The numbers that follow are not calculations or measurements: all are machine-learned estimates of what the specified method would give. Some random noise has been added.

The value we adopt for the ML-predicted r2SCAN best-site segregation energy (interface minus semiconductor interior) of As at a site normally held by Ge where CaSi meets Ge(001) (remark: an idealized interface) is about -1.08 eV.
If you need the bulk-to-interface segregation energy for Be occupying one Ge site at the interface of Ge(110) with an overlayer of Rh (remark: an idealized interface), ML-predicted r2SCAN gives -0.91 eV.
Using ML-predicted r2SCAN, we find that the solute segregation energy (energy with the dopant at its preferred interface site less that with it in the semiconductor) for YGa2 on Si(001) with the Li_i defect at the interface (remark: an idealized interface) is about -0.47 eV.
For a system consisting of substitutional P at the junction of Pt3Si (cementite type) and Ge(111) (remark: an idealized interface), the ML-predicted r2SCAN dopant segregation energy (positive if the dopant prefers the semiconductor interior to every interface site) is -1.22 eV.
With the ML-predicted r2SCAN functional, the minimum segregation energy (interface minus semiconductor interior, at the most favourable site) for B on a host lattice site at the interface of Cr on Ge(001) (remark: an idealized interface) works out to -0.51 eV.
Based on ML-predicted r2SCAN, the interface segregation energy for the Mn_i defect at the interface that Si(111) forms with WNi4 (relaxed from COD 1523560) (remark: an idealized interface) is estimated at about -1.9 eV.
The ML-predicted r2SCAN result for the interface segregation energy (referenced to the dopant inside the semiconductor, negative if the best interface site attracts it) of Al occupying one Si site placed at the Cr-on-Si(111) interface (remark: an idealized interface) is about -0.97 eV.
Method: ML-predicted r2SCAN; property: interface segregation energy; structure: an interface between CaAl2 and Si(111) containing the Al_Si substitutional defect (remark: an idealized interface); value: -0.8 eV.
As for the Au_i defect at the interface of Si(001) with an overlayer of CaPb3 (remark: an idealized interface), the interfacial dopant segregation energy with ML-predicted r2SCAN comes out at -3.56 eV.
Method: ML-predicted r2SCAN; property: segregation energy (minimum dopant energy over interface sites minus its energy within the semiconductor); structure: a single Mg atom replacing Si at the boundary between Si(001) and a film of Zn (remark: an idealized interface); value: about -2.8 eV.
In ML-predicted r2SCAN, the dopant segregation energy (positive if the dopant prefers the semiconductor interior to every interface site) associated with an interface between Pd and Ge(001) containing Se at a site normally held by Ge (remark: an idealized interface) is -1.9 eV.
Property: minimum segregation energy (interface minus semiconductor interior, at the most favourable site); system: one Mn atom in an interstitial position at the interface of SiGe(001) with an overlayer of Lu (remark: an idealized interface); ML-predicted r2SCAN value: -1.75 eV.
The ML-predicted r2SCAN functional places the interface segregation energy (referenced to the dopant inside the semiconductor, negative if the best interface site attracts it) for a single Cu interstitial at the plane of contact between Zr2Si (relaxed from COD 2310931) and Ge(111) (remark: an idealized interface) at -2.7 eV.
The ML-predicted r2SCAN result for the solute segregation energy (energy with the dopant at its preferred interface site less that with it in the semiconductor) of an interface between Y3Si5 (AlB2 type with ordered vacancies) and Ge(001) containing the Zn_i defect (remark: an idealized interface) is -2.61 eV.
Note on the Ta interstitial in the interfacial region of amorphous Al2O3/Si3Ge(001) (remark: an idealized interface; a learned potential made the glass): interfacial segregation energy (energy at the preferred interface site, taking the semiconductor interior as zero) with ML-predicted r2SCAN is -1.7 eV.
The interfacial dopant segregation energy that ML-predicted r2SCAN assigns to the Cr_i defect placed at the Mg (hcp)-on-Si(110) interface (remark: an idealized interface) is -0.9 eV.
The segregation energy per atom (most stable interface position minus a position inside the semiconductor) obtained with ML-predicted r2SCAN for the FeGe/Ge(110) interface with interstitial Al (remark: an idealized interface) is about -3.7 eV.
Turning to an interface between Pt2Ge and Ge(001) containing substitutional Te on the Ge site (remark: an idealized interface), the ML-predicted r2SCAN segregation energy (minimum dopant energy over interface sites minus its energy within the semiconductor) amounts to -1.82 eV.
